Estimated by a model fitted to DFT

| Compound | Method | Remark | Work of separation [J/m²] |
|---|---|---|---|
| Pb(001) on Bi2O3(−101) (bismite structure) | ML-estimated r²SCAN+rVV10 | this method failed a lab check: a work of adhesion's change between two substrates | 0.55 |
| I4/mcm Cr5B3(001) on Im-3m K(111) | ML-estimated r²SCAN+rVV10 | - | 1.49 |